Machine-learning estimates, not calculations

estimated HSE06 gives interstitial Cu next to interstitial H in rock-salt MgO (remark: shallow levels aren't counted) a thermodynamic 0/-2 level above the valence band of 6.39 eV. ML-HSE06 gives an As atom occupying a Si site next to Ca on the Si site in α-quartz SiO2 a binding energy (positive if they attract) (As_Si(+1) + Ca_Si(0) → As_Si–Ca_Si(+1)) of 1.08 eV. estimated HSE06 gives Ga at a site normally held by Al and an extra F atom between lattice sites side by side in rhombohedral LaAlO3 [R-3c] (remark: shallow levels aren't counted) a distance of the +1/0 level below the conduction band of 4.59 eV. estimated DFT-HSE06 predicts that a defect pair of interstitial hydrogen and interstitial vanadium in sphalerite (zinc sulfide) (remark: shallow levels aren't counted) has a transition level below conduction band (+2/+1) of 2.2 eV. ML-predicted r2SCAN predicts that the Be interstitial, q = +2 in WSe2 [P63/mmc] (bulk 2H) has an energy barrier for diffusion (excluding formation) of 0.92 eV. ML-HSE06 predicts that Ge on Al's site next to Na on Al's site in α-Al2O3 (remark: shallow levels aren't counted) has a +2/+1 thermodynamic level (from VBM) of 0.33 eV. estimated HSE06 predicts that the Ge_Al-La_Al pair in wurtzite AlN has a fixed-charge binding energy (q = +1) of 0.13 eV. ML-HSE06 predicts that B on Ca's site next to Zr on Ca's site in CaF2 [Fm-3m] has a binding energy (positive if they attract) (B_Ca(+1) + Zr_Ca(+1) → B_Ca–Zr_Ca(+2)) of 0.48 eV. ML-r2SCAN gives As migration by the interstitial mechanism in SrTiO3 [I4/mcm] (tetragonal, charge -1) a migration barrier of 1.01 eV. ML-HSE06 predicts that migration of interstitial N in GeO2 [P42/mnm] (rutile, charge +3) has a rate-limiting migration barrier of 1.64 eV. estimated HSE06 gives a nearest-neighbor pair of Sn replacing a B atom and F at a N site in bulk hexagonal BN (remark: shallow levels aren't counted) a +1/0 level relative to the VBM of 3.91 eV. ML-predicted HSE06 gives the first-neighbour pair formed by the Mn interstitial and a single F interstitial in 4H-SiC (remark: shallow levels aren't counted) a E_C − ε(+1/0) of 1.57 eV. surrogate HSE06 predicts that an empty Si lattice site immediately neighbouring H on the Si sublattice in diamond cubic Si [Fd-3m] has a neutral binding energy of 1.55 eV. ML-predicted HSE06 gives Te on C's site next to interstitial K in cubic diamond (C) (remark: shallow levels aren't counted) a transition level above valence band (+1/0) of 4.76 eV. estimated HSE06 gives a complex of Na occupying one In site and a single Li atom replacing Ga at nearest-neighbour separation in CuAu-I ordered InGaAs2 [P-4m2] (an ordered alloy) a binding energy for E_F pinned at the valence band's top of 0.68 eV. ML-HSE06 gives the Na_Ga-W_Ga pair in α-GaN (remark: shallow levels aren't counted) a thermodynamic charge transition level (+2/+1) from the valence band of 0.05 eV. ML-estimated HSE06 predicts that Ba on the Zr sublattice paired with a single Cu interstitial at nearest-neighbour distance in monoclinic ZrO2 has an association energy for Ba_Zr(-2) + Cu_i(-1) → Ba_Zr–Cu_i(-3) of 0.17 eV. surrogate HSE06 gives the Al_Si-Fe_i complex in SiGe, ordered as zinc blende (the real alloy is random) (remark: shallow levels aren't counted) a +1/0 thermodynamic level (from VBM) of 0.02 eV. estimated HSE06 predicts that a single Co interstitial and Ti at a site normally held by Hf on neighbouring sites in monoclinic HfO2 has a binding energy for Ti_Hf(-1) + Co_i(0) → Ti_Hf–Co_i(-1) of 0.48 eV. ML-predicted HSE06 gives an extra, interstitial Zn atom beside a Cl atom occupying an O site in wurtzite ZnO a neutral-state association energy of -0.62 eV. estimated HSE06 gives the Se-on-O substitution with the Cu-on-In substitution as its nearest neighbour in bixbyite In2O3 an energy gain upon Cu_In(-2) + Se_O(0) → Cu_In–Se_O(-2) of 0.94 eV. estimated HSE06 predicts that substitutional rhenium on the silicon sublattice paired with a H_i interstitial in orthorhombic Si2N2O has a binding energy associated with Re_Si(+1) + H_i(+1) → Re_Si–H_i(+2) of -0.47 eV. surrogate HSE06 gives Sc in place of one In atom beside a Li_Zn substitution in InGaZnO4 [P2/m] (an ordered alloy) a binding energy with the Fermi level at the valence band's top of 0.05 eV. ML-estimated HSE06 gives Sc on O's site next to Y on Sc's site in cubic Sc2O3 (remark: shallow levels aren't counted) a 0/-1 level, VBM-referenced of 4.39 eV.